Rough figures, taken from calculations and perturbed at random.

Entry for GaAs₁₋ₓSbₓ (x = 0.625)/GaAs₁₋ₓSbₓ (x = 0.75) (substrate: InP(001)): approximate HSE06+SOC hole barrier from the first layer into the second = about -0.25 eV.
Approximate HSE06+SOC hole barrier from the first layer into the second for AlₓGa₁₋ₓN (x = 0.3125)/InₓAl₁₋ₓN (x = 0.0625) (substrate: GaN(0001)) (remark: this method failed a lab check: barrier for holes): 0.42 eV.
Within approximate HSE06+SOC, the hole barrier from the first layer into the second for AlP/GaP (substrate: GaAs₀.₁₈₇₅P₀.₈₁₂₅(001)) comes to -0.59 eV.
Within approximate HSE06+SOC, the hole barrier from the first layer into the second for In0.3125Al0.6875As0.25Sb0.75/AlSb on AlSb(001) comes to 0.07 eV.
As for SrSnₓTi₁₋ₓO₃ (x = 0.25)/La₀.₅Bi₀.₅Ga₀.₇₅Sc₀.₂₅O₃ (substrate: NdGaO₃(001)), the hole barrier from the first layer into the second with approximate dielectric-dependent hybrid+SOC comes out at -1.2 eV.
The hole barrier from the first layer into the second for AlP/GaAs₁₋ₓPₓ (x = 0.75) (substrate: GaP(001)), according to approximate HSE06+SOC, is about -0.61 eV.
In the approximate dielectric-dependent hybrid+SOC description of LaAlₓY₁₋ₓO₃ (x = 0.25)/BaZrO₃ (substrate: BaZrO₃(001)), the hole barrier from the first layer into the second is about 0.16 eV.
Applied to PbTiO3/La0.5Y0.5ScO3 on La0.5Y0.5ScO3(001), approximate dielectric-dependent hybrid+SOC gives the hole barrier from the first layer into the second as about 0.86 eV.
The approximate dielectric-dependent hybrid+SOC prediction for the hole barrier from the first layer into the second of β-AlₓIn₁₋ₓGaO₃ (x = 0.5)/β-Al₀.₅In₀.₂₅Ga₁.₂₅O₃ (substrate: β-Al₀.₂₅In₀.₂₅Ga₁.₅O₃(010)) (remark: this method failed a lab check: barrier for holes) is 0.2 eV.
The short answer is that the approximate dielectric-dependent hybrid+SOC hole barrier from the first layer into the second for PbHfO3/Ba0.5Pb0.5SnO3 on PbHfO3(001) is about 0.98 eV.
The hole barrier from the first layer into the second for PbZrₓTi₁₋ₓO₃ (x = 0.5)/KₓAg₁₋ₓNbO₃ (x = 0.5) (substrate: PbSnO₃(001)), according to approximate dielectric-dependent hybrid+SOC, is 0.3 eV.
At the approximate HSE06+SOC level, the hole barrier from the first layer into the second for AlₓGa₁₋ₓSb (x = 0.9375)/AlₓGa₁₋ₓSb (x = 0.75) (substrate: GaSb(001)) is -0.12 eV.
The approximate HSE06+SOC data give the hole barrier from the first layer into the second for InSb/InₓGa₁₋ₓSb (x = 0.8125) (substrate: In₀.₈₁₂₅Ga₀.₁₈₇₅Sb(001)) as 0.01 eV.
For Si₁₋ₓGeₓ (x = 0.59375)/Si₁₋ₓGeₓ (x = 0.9375) (substrate: Ge(001)), we find the approximate HSE06+SOC hole barrier from the first layer into the second to be -0.34 eV.
Using approximate HSE06+SOC, we find that the hole barrier from the first layer into the second for In₀.₂₅Al₀.₃₁₂₅Ga₀.₄₃₇₅As/Al₀.₁₂₅Ga₀.₈₇₅As₀.₈₁₂₅Sb₀.₁₈₇₅ (substrate: GaAs₀.₆₂₅Sb₀.₃₇₅(001)) is -0.2 eV.
The hole barrier from the first layer into the second obtained with approximate HSE06+SOC for In0.8125Al0.1875Sb/In0.1875Al0.8125Sb on In0.75Ga0.25Sb(001) is about 0.18 eV.
With exchange and correlation described by approximate HSE06+SOC, the hole barrier from the first layer into the second for AlₓGa₁₋ₓSb (x = 0.4375)/InₓAl₁₋ₓAs (x = 0.875) (substrate: GaSb(001)) is about 0.4 eV.
